Properties predicted by machine learning for materials that may not exist

the junction between AlxGa1−xN (x = 0.125) and In0.125Al0.625Ga0.25N, (0001) orientation, at the in-plane lattice constant of Al0.1875Ga0.8125N was studied in ML-HSE06 with spin–orbit coupling (remark: this method failed a lab check), where its conduction band offset (second layer relative to the first layer) equals 0.2 eV.
Within ML-r²SCAN+rVV10 with HSE06 band edges, a cubic Pb (111) contact on tetragonal LaOF (001) (remark: this method failed a lab check) is found to have an electron Schottky barrier of 3.0 eV.
C14H21NO2S (P1) was studied in ML-r²SCAN+rVV10, where its effective mass of holes equals 12 m0.
Within ML-r²SCAN+rVV10 with HSE06 band edges, a Ni (111)/corundum-type Ga2O3 (01−12) stack is found to have an electron Schottky barrier of 1.5 eV.
the (103) CuHfGe2 surface (P4/nmm) was studied in ML-r2SCAN, where its surface formation energy equals 1.6 J/m².
Within ML-r2SCAN, CaCoC2O6 (C222_1) is found to have an estimated electronic band gap of 1.9 eV.
Within ML-r²SCAN+rVV10, Ba2Tl2GeSe5 (P-4) is found to have a mean linear CTE at 300 K of 19 ppm/K.
Within ML-HSE06 with spin–orbit coupling, AlAs0.5Sb0.5/In0.3125Al0.6875As on InP(001) (remark: this method failed a lab check) is found to have a valence band offset (first layer relative to the second layer) of 0.3 eV.
Within ML-r2SCAN, CuTaLaSi (I4_1/amd) is found to have an estimated electronic band gap of 0.0 eV.
Within ML-r²SCAN+rVV10, Fm-3m Pt(111) on I4/mmm HfH2(101) (remark: this method failed a lab check) is found to have an interface separation energy of 4.3 J/m².
Within ML-r2SCAN, GaNaPH (P3m1) is found to have an effective mass of holes of 0.6 m0.
Within ML-r2SCAN, amorphous In2O3-SnO2-TiO2-Al2O3 (33.3 mol% In2O3, 24.1 mol% TiO2 and 8.5 mol% Al2O3, balance SnO2) (remark: a learned potential made the glass) is found to have a static dielectric constant of 16.
the (010) TaCu2RbTe4 surface (Ama2) was studied in ML-r2SCAN, where its surface formation energy equals 0.1 J/m².
Within ML-r2SCAN, Tc3Mn5Zr2B9P6 (Cmcm) is found to have a shear modulus μ of 141 GPa.
Within ML-r²SCAN+rVV10 with HSE06 band edges, a cubic Nb (110) contact on orthorhombic SnS (100) (remark: this method failed a lab check) is found to have an electron Schottky barrier of 0.3 eV.
Within ML-r²SCAN+rVV10, amorphous Si0.8N0.15H0.05 (2.244 g/cm3) (remark: a learned potential made the glass) is found to have an energy of formation of 0.0 eV per atom.